Estimates from a network trained on simulations for known or invented materials (not calculations):

[ML-DFT (r2SCAN)] SiIn3 (space group P21/m): reflectance (650 nm) = 73.4 %
[ML-DFT (r2SCAN)] MoSn2Si2 (space group I4/mmm): reflectance (650 nm) = 54.6 %
[ML-DFT (r2SCAN)] BaZr2Mo3Se3N4 (space group P1): reflectance (650 nm) = 36.6 %
[ML-DFT (r2SCAN)] Rh2CrPd (space group P4/mmm): reflectance (650 nm) = 73.1 %
[ML-DFT (r2SCAN)] YIr3Si2 (space group Imma): reflectance (650 nm) = 47.4 %
[ML-DFT (r2SCAN)] YOs4Ge12 (space group Im-3): reflectance (650 nm) = 43.1 %
[ML-r2SCAN+rVV10] Pt4CuSb3 (space group Pbam): reflectance (650 nm) = 63.8 %
[ML-DFT (r2SCAN)] Ta6VAl (space group Pm-3): reflectance (650 nm) = 63.5 %
[ML-DFT (r2SCAN)] Zr5Se2S5 (space group C2/m): reflectance (650 nm) = 49.3 %
[ML-DFT (r2SCAN)] Al3Ir5B2 (space group P4/mbm): reflectance (650 nm) = 46.0 %
[ML-DFT (r2SCAN)] Al5Te4 (space group I4/m): reflectance (650 nm) = 35.4 %
[ML-DFT (r2SCAN)] CaAl2 (space group P6/mmm): reflectance (650 nm) = 63.0 %
[ML-DFT (r2SCAN)] ordered Mg1.5Zn3.5Rh2 (space group C2/m): reflectance (650 nm) = 59.1 %
[ML-DFT (r2SCAN)] Nb3Al8Mo9 (space group P6/mmm): reflectance (650 nm) = 59.0 %
[ML-DFT (r2SCAN)] LaMg2Te6 (space group Immm): reflectance (650 nm) = 39.3 %
[ML-DFT (r2SCAN)] ScCo4Cu (space group F-43m): reflectance (650 nm) = 65.1 %
[ML-DFT (r2SCAN)] NiAuZn (space group P21/m): reflectance (650 nm) = 61.7 %
[ML-DFT (r2SCAN)] W3NiC (space group Cmcm): reflectance (650 nm) = 58.8 %
[ML-DFT (r2SCAN)] ScHfCo6 (space group P4/mmm): reflectance (650 nm) = 60.9 %
[ML-DFT (r2SCAN)] Ba2Au4InAl3 (space group P-4m2): reflectance (650 nm) = 66.9 %
[ML-DFT (r2SCAN)] YAgAu (space group P-3m1): reflectance (650 nm) = 61.0 %
[ML-DFT (r2SCAN)] Ni3SbSe (space group Pmc21): reflectance (650 nm) = 58.1 %
[ML-DFT (r2SCAN)] Fe16Ge8OsRu7 (space group I4mm): reflectance (650 nm) = 56.8 %
[ML-DFT (r2SCAN)] Y4Ge5Si2 (space group P4/mnc): reflectance (650 nm) = 59.2 %
[ML-DFT (r2SCAN)] Er3Zn6Si2 (space group R-3m): reflectance (650 nm) = 57.1 %
[ML-DFT (r2SCAN)] Zr2Sc4Sn3Pt6 (space group Amm2): reflectance (650 nm) = 52.0 %
[ML-DFT (r2SCAN)] PtVSiCo (space group P4mm): reflectance (650 nm) = 54.2 %
[ML-DFT (r2SCAN)] Ti7B6CN2 (space group Cmmm): reflectance (650 nm) = 53.7 %
[ML-DFT (r2SCAN)] Ba2In2SnGe2Sb (space group Pmmm): reflectance (650 nm) = 59.3 %
[ML-DFT (r2SCAN)] Rh6PtB (space group C2/m): reflectance (650 nm) = 78.2 %
[ML-DFT (r2SCAN)] Sr5Ta5O17 (space group Pnnm): reflectance (650 nm) = 9.4 %
[ML-DFT (r2SCAN)] ordered Ga0.5Al0.5 (space group Pmma): reflectance (650 nm) = 91.7 %